# A fitted model's guesses for materials that may not exist (not first-principles results)

With ML-r²SCAN with HSE06 band edges, we obtain for iodine substituting for sulfur in BiGa<sub>2</sub>S<sub>4</sub> in P4/nnc (at the allowed chemical potentials that minimize its formation energy) (remark: further charges may be stable) an E<sub>form</sub> (E<sub>F</sub> at midgap) of 1.4 eV.